Estimated by a model fitted to DFT

The Ni_Hf-Li_i complex in monoclinic HfO2 was studied in surrogate HSE06, where its binding energy when E_F lies at mid-gap equals 1.27 eV.

N on O's site next to interstitial Cu in sinoite (Si2N2O) was studied in ML-predicted HSE06, where its neutral-state association energy equals 4.54 eV.

The La_Al-Si_O pair in α-Al2O3 was studied in ML-predicted HSE06, where its binding energy with pair and constituents neutral equals 0.99 eV.

Sb at a site normally held by Sr paired with an empty Sr lattice site at nearest-neighbour distance in tetragonal SrTiO3 was studied in ML-estimated HSE06, where its complex binding energy with E_F at the conduction band's bottom equals -0.03 eV.